Approximate values from a learned model for materials that may not exist (not calculations)

ML-r2SCAN with HSE06 band edges gives the LaSe/InGaAs₂(001) metal-semiconductor junction (remark: this method failed a lab check) an electron injection barrier of -0.1 eV.
ML-r2SCAN with HSE06 band edges gives the VPd₃/InP(100) metal-semiconductor junction (remark: this method failed a lab check) an electron injection barrier of 0.4 eV.